ScFe (P4/nmm), (103) surface | ML-DFT (PBEsol) | surface energy γ: 1.56 J/m^2